Predictions of a model fitted to DFT for materials that may not exist (not calculations).

With ML-r2SCAN with HSE06 band edges, we obtain for Ti3Pt5 on diamond(001) (remark: this method failed a lab check) a φBn of 4.04 eV.
With ML-r2SCAN+U, we obtain for the monoclinic LiNi2H3S2O10(31-1) surface (C2/m) a valence band maximum below the vacuum level of 7.28 eV.